Estimates from a network trained on simulations for known or invented materials

Calculations on the lithium interstitial ($\mathrm{Li_{i}}$) in monoclinic C$_6$H$_3$N$_5$ (P2$_1$/c) with an ML model of the study of a defect (r2SCAN, against HSE06's band edges) (remark: further charges may be stable) yield a defect's formation energy in mid-gap, under the growth that favours it of 0.52 eV. With ML-r2SCAN with HSE06 band edges, we obtain for magnesium on the tungsten site (MgW) in monoclinic Sr$_2$MgWO$_6$ (P2$_1$/c) (in the growth that favours it most) (remark: further charges may be stable) a formation energy with Fermi level in mid gap of 3.75 eV. With ML-r2SCAN with HSE06 band edges, we obtain for a vacancy on the phosphorus sublattice (VP) in orthorhombic ZnSnAsP (I2$_1$2$_1$2$_1$) (in the growth that favours it most) (remark: further charges may be stable) a formation energy with Fermi level in mid gap of 1.38 eV. With an ML model of the study of a defect (r2SCAN, against HSE06's band edges), we obtain for the hydrogen interstitial ($\mathrm{H_{i}}$) in orthorhombic Y$_2$Se$_2$S (Pbcn) (remark: further charges may be stable) a defect's formation energy in mid-gap, under the growth that favours it of 1.40 eV. With an ML model of the study of a defect (r2SCAN+rVV10, against HSE06's band edges), we obtain for As on Se's site in Rb2Pb2Se3 (P21/c) (remark: further charges may be stable) a defect's formation energy in mid-gap, under the growth that favours it of 0.58 eV. With ML-r2SCAN with HSE06 band edges, we obtain for Mo on Zn's site in Zn3Mo2O9 (P21/m) (in the growth that favours it most) (remark: further charges may be stable) a formation energy with Fermi level in mid gap of 1.58 eV. With ML-r2SCAN+rVV10 with HSE06 band edges, we obtain for interstitial H in SrAlSb2 (C2/c) (in the growth that favours it most) (remark: further charges may be stable) a formation energy with Fermi level in mid gap of 1.28 eV. Calculations on C on As's site in B4As3S4 (P-3) with an ML model of the study of a defect (r2SCAN+rVV10, against HSE06's band edges) (remark: further charges may be stable) yield a defect's formation energy in mid-gap, under the growth that favours it of 2.17 eV.